Estimates for ideal, clean interfaces

Formula	Functional	Remark	Work of separation [J/m²]
P63mc CuI(10-10)/Fm-3m Cs2ZrCl6(111) interface	ML-r2SCAN+rVV10	-	0.17
Cmcm NbB(010)/P-3m1 Co2AlSi2(0001) interface	ML-r2SCAN+rVV10	-	4.53
P4/nmm NdOCl(001)/R-3 NaBiO3(0001) interface	ML-r2SCAN+rVV10	-	0.27
Pm-3m TmMg(100)/Pbca ZnSb(001) interface	ML-r2SCAN+rVV10	this method failed a lab check: work of separation	2.25
I-43m Pd16S7(110) on Pm-3m ScPt(110)	ML-r2SCAN+rVV10	-	3.2
R32 Ni3S2(01-12)/Pnma LaFeO3(100) interface	ML-r2SCAN+rVV10	this method failed a lab check: work of separation	1.78
P63/mmc Ti(10-11)/Pm-3m HoMg(110) interface	ML-r2SCAN+rVV10	-	2.76
Fd-3m Bi2Ir2O7(100)/Im-3m W(100) interface	ML-r2SCAN+rVV10	-	4.58
P6422 TaSi2(10-10) on P63/mmc RhTe(10-10)	ML-r2SCAN+rVV10	-	2.19
Os(0001) deposited on TiSi-ended Ti5Si3(10−11)	ML-r2SCAN+rVV10	this method has passed no lab check, and failed one on pairs that react	4.23
Pm-3m HoTl(110)/P-3m1 Ag2F(01-11) interface	ML-r2SCAN+rVV10	-	2.63
TiN(001) deposited on W5Si3(101)	ML-r2SCAN+rVV10	this method has passed no lab check, and failed one on pairs that react	2.85
Ce(111) deposited on Al-ended V2AlC(0001)	ML-r2SCAN+rVV10	this method has passed no lab check, and failed one on pairs that react	2.63
Fm-3m HfN(100)/Fd-3m LaRh2(111) interface	ML-r2SCAN+rVV10	-	2.37
Cmcm YGe3(010) on F-43m GaSb(100)	ML-r2SCAN+rVV10	this method failed a lab check: work of separation	1.94
P4/mmm BaNb4O6(001)/P4/mmm MnPt(001) interface	ML-r2SCAN+rVV10	-	2.62
Ca(111) deposited on Co-ended CoSi(111)	ML-r2SCAN+rVV10	this method has passed no lab check, and failed one on pairs that react	2.31
Cd(0001) deposited on Ni2B(101)	ML-r2SCAN+rVV10	this method has passed no lab check, and failed one on pairs that react	2.48
R-3m SrCN2(01-12)/Fd-3m Co3O4(100) interface	ML-r2SCAN+rVV10	-	1.51
Pm-3m TiTc(100)/Pa-3 MgSe2(100) interface	ML-r2SCAN+rVV10	this method failed a lab check: work of separation	2.94
P4/nmm ThOTe(001)/P213 RuSi(100) interface	ML-r2SCAN+rVV10	-	0.86
CoAl(110) deposited on Ta3N5(011)	ML-r2SCAN+rVV10	this method failed its lab check	1.64
P63/mmc Ti3SiC2(0001)/Fd-3m Ge(111) interface	ML-r2SCAN+rVV10	this method failed a lab check: work of separation	3.37
P42/mnm IrO2(100) on Fm-3m CaF2(110)	ML-r2SCAN+rVV10	this method failed a lab check: work of separation	1.02
Al3Sc(111) deposited on NbC(001)	ML-r2SCAN+rVV10	this method has passed no lab check, and failed one on pairs that react	2.13
I41md NbP(101)/P42/mnm MgF2(100) interface	ML-r2SCAN+rVV10	this method failed a lab check: work of separation	0.39
I4/mcm Ta2B(211)/P-3m1 PtSe2(0001) interface	ML-r2SCAN+rVV10	-	1.91
P21/c Pd7Se2(001)/I4/mmm WSi2(110) interface	ML-r2SCAN+rVV10	-	3.09
P4/mmm TiAl(001)/Fm-3m KF(100) interface	ML-r2SCAN+rVV10	this method failed a lab check: work of separation	0.42
Ir(111) on HfC(001) (rock salt structure)	ML-r2SCAN+rVV10	this method has passed no lab check, and failed one on pairs that react	3.65
C2/m CuAl(001)/P63/mmc Ru(0001) interface	ML-r2SCAN+rVV10	-	3.94
F-43m ZnS(110)/F-43m CuBr(110) interface	ML-r2SCAN+rVV10	-	0.85